Surrogate-model predictions for materials that may not exist (not simulated directly):

formula, symmetry, system, method, remark, result
cubic yttrium oxide, Ia-3, "V_Y migration, ion charge: 3, path: the easiest", ML-r²SCAN on a learned potential's paths, -, migration energy ΔE_m 2.49 eV
a-Hf0.26Ge0.27S0.47, -, -, ML-r²SCAN, a learned potential made the glass, DC dielectric constant 18.9
tetragonal BaCa2ZnRh, P4/mmm, -, ML-r²SCAN, -, estimated E_gap 0.00 eV
orthorhombic IrAsS, Pbca, -, ML-G0W0 with spin-orbit coupling, -, estimated E_gap 2.00 eV